Estimated by a model fitted to DFT

| Compound | Theory | Remark | Work of separation (WoS) [J/m^2] |
|---|---|---|---|
| β-W(100)/aragonite-type NdBO3(101) interface | ML-r²SCAN+rVV10 | this method failed a lab check: work of separation | 1.68 |
| tetragonal SnF4(001)/cubic CsF(110) interface | ML-r²SCAN+rVV10 | - | 0.26 |
| hexagonal Nb2AlC(10-10)/bcc W(110) interface | ML-r²SCAN+rVV10 | - | 3.24 |
| trigonal CaMg2As2(0001)/hexagonal Na3As(0001) interface | ML-r²SCAN+rVV10 | - | 0.64 |